Rough figures, taken from calculations and perturbed at random

Formula; Symmetry; Case; Method; Remark; Result
monoclinic HfO2; -; V_Hf-H_i complex; approximate HSE06; "the host may rearrange around v_Hf–H_i(+1); v_Hf(+1) can rearrange into a lower defect; the host may rearrange around v_Hf(+1); a lower state of v_Hf(+1) may be missing"; binding energy evaluated at the host's own trapped hole's level 0.32 eV
4H-SiC; P63mc; one O atom in an interstitial position paired with the Be_Si substitutional defect at nearest-neighbour distance; approximate HSE06; Be_Si–O_i can rearrange into a lower defect; binding energy (positive if they attract) (Be_Si(-1) + O_i(0) → Be_Si–O_i(-1)) 1.64 eV
wurtzite GaN; -; nearest-neighbour configuration of O substituting for N and one C atom in place of a host Ga atom; approximate HSE06; -; Fermi-level-dependent binding energy at mid-gap 0.69 eV